ML estimates for possibly hypothetical materials (not simulated directly)

[ML-BEEF-vdW, on RPBE's structures] Zr2IrAl3 (10-10) in P63/mmc: E_ads(S) from BEEF-vdW = -3.08 eV
[ML-r2SCAN+rVV10] CB3YO7S in P43: predicted electronic band gap = 4.15 eV
[ML-DFT-r2SCAN] Y12Ni6Si (100) in Im-3: electron work function = 3.10 eV
[ML-DFT-r2SCAN] Ba2CdB6O12 in R-3 (remark: without LO-TO splitting): highest optical phonon frequency at Γ = 1524 1/cm
[ML-HSE06 + spin-orbit coupling] Si0.15625Ge0.71875Sn0.125/SiGe (Ge content 84.375%) heterostructure, coherently strained to (110)-oriented Ge (remark: this method failed a lab check): valence-band offset (first layer minus the second layer) = 0.22 eV
[ML-DFT-r2SCAN] crystalline LuN in contact with a-ZrO2, with 4.5 interfacial O atoms per nm² (remark: a learned potential made the glass; this method failed a lab check): effective work function = 4.04 eV
[ML-DFT-r2SCAN] Sc5MnZn6MoPt in R-3m, (11-23) surface: electron work function = 3.67 eV
[ML-DFT-r2SCAN] Ru with Al in solid solution (500 K): ΔG_seg at grain boundaries = -0.37 eV
[ML-DFT-r2SCAN] NiGeO4 in Pnma: κ_L (avg., isotopically pure, 300 K, r2SCAN-BTE) = 30.6 W/(m K)
[ML-DFT-HSE06] CaCrSb in P4/nmm, Mg on Ca's site (remark: further charges may be stable): acceptor level (0/-1) above E_v = 0.89 eV
[ML-DFT-r2SCAN] HgAsP in I212121: low-frequency dielectric constant = 18.9
[ML-DFT-PBEsol] CaZr15O32 in P1: shear elastic modulus = 81 GPa